// K2PaO4: ML-estimated energy of formation is -2.96 eV/atom
// UAg2O4: ML-estimated energy of formation is -1.94 eV/atom